# Surrogate-model predictions for known or invented materials

Compound & Space group & Functional & ρλ along the worst axis [×10⁻¹⁶ Ω m²] \\
\hline
tetragonal CaSnSb2 & I4/mcm, #140 & ML-r2SCAN+rVV10 & 88 \\
orthorhombic Bi7SbTe4Se2 & Fmmm, #69 & ML-r2SCAN & 209 \\